Surrogate-model predictions

α-Al2O3 (R-3c), defect pair of Ga at the Al position and Fe at the Al position (Ga_Al–Fe_Al) by ML-HSE06 (remark: shallow levels aren't counted) => (-3/-2) defect level above the top of the valence band 7.99 eV
β-Ga2O3 (C2/m), defect pair of Na at an interstitial site and B at the Ga position (Na_i–B_Ga) by surrogate HSE06 => pairing energy for neutral pair from neutral constituents (> 0 is attractive) 0.47 eV
4H-SiC, defect pair of Co at an interstitial site and Br at the C position (Co_i–Br_C) by ML-predicted HSE06 (remark: shallow levels aren't counted) => (0/+1) defect level above the top of the valence band 2.36 eV
monoclinic ZrO2 (P21/c), Na on Zr's site next to interstitial C by ML-estimated HSE06 (remark: shallow levels aren't counted) => (-3/-2) defect level above the top of the valence band 3.87 eV
HfZrO4 (Pc), vacancy of O next to interstitial Be, an ordered alloy by estimated HSE06 => pairing energy for neutral pair from neutral constituents (> 0 is attractive) 1.1 eV
monoclinic HfO2 (P21/c), C on Hf's site next to Se on O's site by surrogate HSE06 (remark: shallow levels aren't counted) => (-2/0) defect level above the top of the valence band 4.32 eV
GaAs, defect pair of Te at the As position and Si at the As position (Te_As–Si_As) by ML-estimated HSE06 => pairing energy for neutral pair from neutral constituents (> 0 is attractive) 1.63 eV
AlN, defect pair of Y at the Al position and Mo at the Al position (Y_Al–Mo_Al) by ML-estimated HSE06 => pairing energy for E_F at midgap (> 0 is attractive) 0.14 eV
GeO2 (P42/mnm), interstitial Cr (Cr_i) diffusion, rutile, q = +4 by ML-predicted r2SCAN => migration barrier 1.71 eV
InGaZnO4 (P2/m), Zr on Zn's site next to a vacancy of Zn, an ordered alloy by surrogate HSE06 => pairing energy for Zr_Zn^{+2} + V_Zn^{-1} -> (Zr_Zn–V_Zn)^{+1} (> 0 is attractive) 1.32 eV
GaN, defect pair of Co at an interstitial site and B at the Ga position (Co_i–B_Ga) by ML-predicted HSE06 => pairing energy for neutral pair from neutral constituents (> 0 is attractive) 0.78 eV
Si, defect pair of Li at an interstitial site and N at a substitutional site (Li_i–N_Si) by ML-predicted HSE06 (remark: shallow levels aren't counted) => (0/+1) defect level above the top of the valence band 0.01 eV